Surrogate-model predictions for known or invented materials (not first-principles results)

We ran an ML model of a dielectric-dependent hybrid + spin-orbit coupling on the interface of SrTiO3 with LaxY1−xLuO3 (x = 0.5) on a (001) LaIn0.5Lu0.5O3 substrate (remark: this method failed a lab check) and found that its valence band step from the second layer to the first layer is 0.18 eV.
When β-Al0.75Ga1.25O3/β-Al0.5In0.25Ga1.25O3 on β-Al0.5Ga1.5O3(−201) is calculated with an ML model of a dielectric-dependent hybrid + spin-orbit coupling (remark: this method failed a lab check), the valence band step from the second layer to the first layer is -0.30 eV.